Surrogate-model predictions

We ran ML-r2SCAN+rVV10 on a tetragonal MnPd(101)/TiAl3-type NbGa$_{3}$(112) stack and found that its work of separation W$_{sep}$ is 3 J m-2. We ran ML-r2SCAN+rVV10 on a CuAu-type NbIr(101)/orthorhombic ScAlN$_{2}$(110) [wurtzite (10-10)] stack (remark: this method failed a lab check: work of separation) and found that its work of separation W$_{sep}$ is 3.3 J m-2. We ran ML-r2SCAN+rVV10 on Pnma Sr3SiO(100) on Fm-3m PbS(110) and found that its work of separation W$_{sep}$ is 1.3 J m-2. When C2/m TaAs2(10-1) on Pm-3m NbO(100) is calculated with ML-r2SCAN+rVV10, the work of separation W$_{sep}$ is 2.6 J m-2.